README: all listed values are machine-learned estimates of what the stated method would give and should not be cited as calculations or measurements. Some random noise has been added.

The estimated r²SCAN functional places the segregation energy per atom (most stable interface position minus a position inside the semiconductor) for substitutional Sn on the Si site at the boundary between Si(110) and a film of NiAl (remark: an idealized interface) at -0.57 eV.
For reference, the estimated r²SCAN relaxed work of adhesion for Ni(111) bonded to SnO2(110) (rutile structure) with an amount of Al equivalent to 0.41 ML in between (remark: not checked against measurements) is 2.7 J m⁻².
For Bi on Si's site next to Ge on Si's site in diamond cubic Si (Fd-3m), the estimated HSE E_bind (energy cost of separating the pair) for neutral pair from neutral constituents is 0.23 eV.
The estimated HSE data give the E_bind (positive if bound) for neutral defects for cobalt at an interstitial site paired with platinum replacing strontium in tetragonal SrTiO₃ (I4/mcm) as 2.0 eV.
Estimated r²SCAN predicts the interface segregation energy (referenced to the dopant inside the semiconductor, negative if the best interface site attracts it) for one Ga atom in place of a host Ge atom located at the Ge(001)/Ni2Si boundary (remark: an idealized interface) to be about -0.3 eV.
Property: stepwise interstitial binding energy; system: diamond-cubic Ge (Fd-3m) containing a single O interstitial attached to a vacancy with two S on neighbouring lattice sites (remark: all defects neutral); estimated HSE value: about 1.7 eV.
Entry for N incorporated on the O sublattice complexed with a C interstitial defect (N_O–Cᵢ) in rutile TiO₂ (P4₂/mnm): estimated HSE complex binding energy for neutral defects (positive means attraction) = 2.1 eV.
The entry for an interface holding a sheet density of 1.2e15 Cl atoms per cm² between Ga(010) and TiSi(001) (FeB structure) (remark: not checked against measurements) records the estimated r²SCAN impurity-modified work of separation as 0.25 J m⁻².
The estimated HSE value of the interstitial detachment energy (cost of moving the added interstitial far from the cluster, all species neutral) for a monovacancy with three Ga substituted in its first shell in diamond cubic Si (Fd3̄m) after capturing a single Ni interstitial is 1.8 eV.
